Neural-network predictions

[ML-DFT-r2SCAN] NiSb₂Sm in No. 129: bulk modulus = 78 GPa
[ML-r²SCAN+rVV10] ML GaTe/Zn(101̄0): unrelaxed work of separation = 0.32 J/m²
[ML-DFT-HSE06] Ni3Mo4O15 in P-3m1: estimated band gap = 4.40 eV
[ML-r²SCAN+rVV10] a-HfO₂-La₂O₃-Al₂O₃ (molar ratio 59.2:26.8:14.1) (remark: a learned potential made the glass): density = 7.09 g/cm³
[ML-r²SCAN+rVV10] GaH₂P₁₅SiSr in No. 2: shear modulus = 22.3 GPa
[ML-r²SCAN+rVV10] ML WS₂/HfTe₂: unrelaxed work of separation = 0.26 J/m²
[ML-DFT-r2SCAN] film of MoNi₄ on O-terminated diamond(001): interface energy = -0.83 J/m²
[ML-r²SCAN+rVV10] Mg₂Sb₂Sr in No. 164, (101̄1)-oriented surface, from the bulk band edges: ionization potential = 3.91 eV
[ML-r²SCAN+rVV10 with HSE06 band edges] cubic LuMg(100)/tetragonal Ba₄Sb₂O(001) contact (remark: this method failed a lab check): electron barrier = -0.18 eV
[ML-DFT-r2SCAN] Ca₄MoO₁₆Ru₂Zr₃ in No. 111, neutral Ca vacancy defect, Ca-rich: defect formation energy = 5.44 eV
[ML-DFT-r2SCAN] Ni₃P₁₂Si in No. 148, (101̄1)-oriented surface: work function = 5.08 eV
[ML-DFT-r2SCAN] Ti in No. 194, silver dissolved at low concentration: heat of solution from its element = 0.43 eV